| Crystal | Symmetry | Case | Theory | Remark | Result |
|---|---|---|---|---|---|
| InP/InAs0.25P0.4375Sb0.3125 heterojunction, pseudomorphic on GaSb(110) | - | - | ML-HSE06 + spin-orbit coupling | this method failed a lab check | electron barrier from the first layer into the second 0.05 eV |
| Pmc2_1 InGaN2(110) [wurtzite (10-10)] with a P2_1/m Ta2Se3(10-1) overlayer | - | - | ML-r2SCAN+rVV10 with HSE06 band edges | this method failed a lab check | electron barrier 0.10 eV |
| Ca6PtSb2 | P-62m | - | ML-r2SCAN+rVV10 | - | bulk modulus 41.9 GPa |
| Sr2LuVO6 | Cmc21 | (130) surface | ML-r2SCAN | - | ionization potential 4.89 eV |
| ScPd3/Si(110), with interfacial Pt | - | - | ML-r2SCAN | - | interface energy -0.30 J/m² |
| Pt7Cu/GaAs(110) | - | - | ML-r2SCAN with HSE06 band edges | this method failed a lab check | electron barrier 0.64 eV |
| CaRu2O5 | Pbam | - | ML-r2SCAN+U and HSE06 | - | static dielectric constant 15.8 |
| a-Si0.4B0.35Y0.25O1.32N0.25 | - | - | ML-r2SCAN | a learned potential made the glass | static dielectric constant 8.0 |
| amorphous Sb87Sc13 oxynitride with 6% N | - | - | ML-r2SCAN | a learned potential made the glass | formation energy -1.78 eV/atom |
| C11H12N2O2 | P21 | - | ML-r2SCAN | - | shear modulus 5.2 GPa |
| Na3VOS3 | Pnma | - | ML-r2SCAN+rVV10 | - | bulk modulus 30.5 GPa |
| MgHfTeO6 | I-4 | - | ML-r2SCAN | - | static dielectric constant 17.8 |